Properties predicted by machine learning for real and hypothetical materials

We ran an ML model of the study of a defect (r²SCAN, against HSE06's band edges) on a H interstitial defect in B3Si (Imma, No. 74) (remark: further charges may be stable) and found that its ΔEf of the defect at midgap under optimal growth conditions for its formation is 1.29 eV.
We ran ML-r²SCAN+U on VMo31O48 (R3) and found that its modulus of rigidity is 61 GPa.
We ran ML-r²SCAN+U on MnNbSbO6 (P21/c) and found that its bulk elastic modulus is 153 GPa.
We ran an ML model of a learned potential on amorphous Sb16Ge11Se38S35 and found that its dens. is 3.88 g/cm3.
We ran ML-r2SCAN on C6Hf5Ti (C2/m, No. 12) and found that its αV/3 at 300 K is 6.0 ppm/K.
When a crystalline IrTa/a-Al2O3 gate stack is calculated with ML-r2SCAN (remark: a learned potential made the glass), the ideal work of separation with unrelaxed surfaces is 3.35 J/m^2.
When In12Pb12S35Sn (Cm, No. 8) is calculated with ML-r²SCAN+rVV10, the bulk elastic modulus is 46.8 GPa.
We ran ML-r²SCAN with HSE06 band edges on Hf2Ga3 on diamond(111) (remark: this method failed a lab check) and found that its Ec − EF at the interface is 4.02 eV.